# Learned estimates of DFT results for possibly hypothetical materials (not calculations)

Within ML-r²SCAN shifted to the HSE06 gap with spin–orbit coupling, MgRu3Si4 [P-1] is found to have a nc(589 nm) of 4.38. Within ML-r²SCAN shifted to the HSE06 gap, strontium cadmium zinc sulfide (SrCdZn2S4) [I-42m, tetragonal] is found to have a nc(589 nm) of 2.36. Yb2Pb2O7 [P41212] was studied in ML-r²SCAN shifted to the HSE06 gap, where its nc(589 nm) equals 2.16. Within ML-r²SCAN+U shifted to the HSE06 gap, Ba3CrSbO7 [I4mm, tetragonal] is found to have a nc(589 nm) of 2.09. barium cadmium oxide (BaCd2O4) [I41/a, tetragonal] was studied in ML-r²SCAN+U shifted to the HSE06 gap, where its nc(589 nm) equals 2.47. ZrTiGe2Pb4O12 [R3, rhombohedral] was studied in ML-r²SCAN shifted to the HSE06 gap, where its nc(589 nm) equals 2.36. Cs3SiH7 [Immm] was studied in ML-r²SCAN shifted to the HSE06 gap, where its nc(589 nm) equals 1.79. Y8Ag4Br7Cl21 [C2/m, monoclinic] was studied in ML-r²SCAN shifted to the HSE06 gap with spin–orbit coupling, where its nc(589 nm) equals 1.86. Within ML-r²SCAN+rVV10 shifted to the HSE06 gap, NaYPoS [I4/mcm, tetragonal] is found to have a nc(589 nm) of 3.00. Na3U4GaBr18Cl6 [R-3, rhombohedral] was studied in ML-r²SCAN+U shifted to the HSE06 gap, where its nc(589 nm) equals 1.92. aluminum tantalum ruthenium oxide (AlTaRuO6) [I41cd, tetragonal] was studied in ML-r²SCAN+U shifted to the HSE06 gap, where its nc(589 nm) equals 2.63. Lu4O2NH5 [P-42m, tetragonal] was studied in ML-r²SCAN shifted to the HSE06 gap, where its nc(589 nm) equals 2.26. Within ML-r²SCAN shifted to the HSE06 gap with spin–orbit coupling, Ba4ZnCoBi2Sb2 [C2/c, monoclinic] is found to have a nc(589 nm) of 3.62. silver ruthenium fluoride (AgRuF6) [R-3, rhombohedral] was studied in ML-r²SCAN+U shifted to the HSE06 gap, where its nc(589 nm) equals 2.62. Within ML-r²SCAN shifted to the HSE06 gap, thulium(III) oxide [P-3m1, trigonal] is found to have a nc(589 nm) of 1.99. CsReF8 [Pm] was studied in ML-r²SCAN shifted to the HSE06 gap, where its nc(589 nm) equals 1.66. Within ML-r²SCAN shifted to the HSE06 gap, MgGeSe2 [Pmc21] is found to have a nc(589 nm) of 3.20. SrAl2Sb2O7 [R32, rhombohedral] was studied in ML-r²SCAN shifted to the HSE06 gap, where its nc(589 nm) equals 1.78. NaLiSc4F14 [Cmmm] was studied in ML-r²SCAN shifted to the HSE06 gap, where its nc(589 nm) equals 1.47. Within ML-r²SCAN+rVV10 shifted to the HSE06 gap, silver hafnium sulfide (Ag4HfS4) [I-42m, tetragonal] is found to have a nc(589 nm) of 2.62. BaMg7ZnSb3As2P [Cmc21, orthorhombic] was studied in ML-r²SCAN+rVV10 shifted to the HSE06 gap, where its nc(589 nm) equals 3.84. Within ML-r²SCAN+rVV10 shifted to the HSE06 gap, C3H9SnO3S [P212121, orthorhombic] is found to have a nc(589 nm) of 1.75. Ge3Ir2Se3 [I422] was studied in ML-r²SCAN shifted to the HSE06 gap, where its nc(589 nm) equals 4.67. cesium magnesium chloride (Cs4MgCl6) [R-3c, rhombohedral] was studied in ML-r²SCAN+rVV10 shifted to the HSE06 gap, where its nc(589 nm) equals 1.65. Within ML-r²SCAN shifted to the HSE06 gap with spin–orbit coupling, GdBiY2O6 [Imm2] is found to have a nc(589 nm) of 2.20. Within ML-r²SCAN shifted to the HSE06 gap, strontium platinum oxide (Sr2Pt3O8) [R-3m, rhombohedral] is found to have a nc(589 nm) of 2.21. Within ML-r²SCAN+rVV10 shifted to the HSE06 gap, Cd2MnZrS5 [Cmc21] is found to have a nc(589 nm) of 2.91. Within ML-r²SCAN shifted to the HSE06 gap, RbZnGaPH3 [P3m1, trigonal] is found to have a nc(589 nm) of 2.06. Within ML-r²SCAN+U shifted to the HSE06 gap, iron uranium oxide (Fe7UO6) [Pbcn, orthorhombic] is found to have a nc(589 nm) of 3.09. PaIO3 [C2/m] was studied in ML-r²SCAN+rVV10 shifted to the HSE06 gap, where its nc(589 nm) equals 2.48. gadolinium lutetium sulfide (GdLuS3) [Cmcm, orthorhombic] was studied in ML-r²SCAN shifted to the HSE06 gap, where its nc(589 nm) equals 2.76. Within ML-r²SCAN shifted to the HSE06 gap, FrNO2 [P3121, trigonal] is found to have a nc(589 nm) of 1.61.